1. CuCaBeAlS$_4$ (space group P2/c, no. 13): ML-r2SCAN, without spin-orbit coupling, over all directions conduction-band effective mass 0.71 m0
2. Cs$_2$FeCo$_3$F$_{16}$ (space group P-1, no. 2): ML-r2SCAN+U conduction-band effective mass 26.3 m0